Wherever a method is named below, the value is a machine-learned estimate of what it would give, not a calculation or measurement. Some random noise has been added.

Turning to an interstitial scandium atom at an interface site in the Ir/Si(110) stack (remark: an idealized interface), the ML-r2SCAN meta-GGA interfacial dopant segregation energy amounts to -3.63 eV.
For a system consisting of the K(110)-on-C-ended W₂C(110) interface carrying a sheet density of 3.3e14 fluorine atoms per cm² (remark: this method has passed no lab check, and failed one on pairs that react), the ML-r2SCAN+rVV10 relaxed interfacial work of separation is 1.28 J m-2.
For a nearest-neighbor Se(Ge)–Feᵢ pair in α-Ge, the E_bind (neutral defects, isolated defects minus complex) expected from ML-HSE06 hybrid DFT is 1.21 eV.
The ML-HSE06 hybrid DFT value of the complex binding energy (positive means attraction) for neutral pair from neutral constituents for Cu in an interstitial position next to a substitutional Sb impurity at the O site in rutile GeO₂ (P4₂/mnm, no. 136) is about 1.0 eV.
The predicted total association energy (energy released when the vacancy and all dopants come together, all species neutral) for a complex of one vacancy and four Mg on adjoining lattice sites in diamond cubic Si (Fd-3m), using ML-HSE06 hybrid DFT, is 5.5 eV.
Using ML-r2SCAN meta-GGA, we find that the segregation energy (best interface site versus semiconductor bulk, negative values favour pile-up) for an extra niobium atom between lattice sites at the interface that Ge(110) forms with Ti₅Si₃ (remark: an idealized interface) is about -4.29 eV.
The ML-r2SCAN meta-GGA value of the dopant segregation energy (best interface site relative to the semiconductor interior, negative if the interface is preferred) for a substitutional tellurium atom at the interface that Ge(001) forms with In (remark: an idealized interface) is -2.5 eV.
We consider TaGe₂ on Ge(111) with the Mg_Ge substitutional defect at the interface (remark: an idealized interface), for which the ML-r2SCAN meta-GGA interfacial dopant segregation energy is about -1.9 eV.
We report the ML-r2SCAN+rVV10 separation energy per unit area (after relaxation, impurity kept on the side that minimizes the energy) for the AgMg(110)/ZnTiO₃(0001) interface with oxygen at 11.3 atoms per nm² (remark: this method failed a lab check: a work of adhesion's change between two substrates) as 1.08 J m-2.
For the complex formed by a Br-on-Si substitution and a Ta-on-Ge substitution (Br_Si–Ta_Ge) in zinc-blende SiGe (F-43m, ordered alloy phase), ML-HSE06 hybrid DFT gives the binding energy (positive if they attract) (between neutral defects) as 1.46 eV.
For a defect pair of a vanadium interstitial defect and a zinc interstitial defect in rutile titania (P4₂/mnm, #136), the ML-HSE06 hybrid DFT binding energy of the complex (positive if bound) for neutral defects is -0.2 eV.
The ML-HSE06 hybrid DFT prediction for the interstitial-to-cluster binding energy of the Cr_i defect added to a vacancy with one Se on neighbouring lattice sites in diamond cubic Si (remark: all defects neutral) is 2.62 eV.
Here the solute segregation energy (energy with the dopant at its preferred interface site less that with it in the semiconductor) for the copper interstitial at the junction of Pd and Si(111) (remark: an idealized interface) is given by ML-r2SCAN meta-GGA as -1.55 eV.
For reference, the ML-r2SCAN meta-GGA dopant segregation energy for one copper atom in an interstitial position sitting between the ZrMo₂ (relaxed from COD 1522745) film and the Si(110) surface (remark: an idealized interface) is -2.02 eV.
Within ML-HSE06 hybrid DFT, the cluster binding energy (isolated neutral vacancy and dopants minus the neutral cluster) for the vacancy-dopant cluster N3PV in diamond-cubic Ge comes to 6.80 eV.
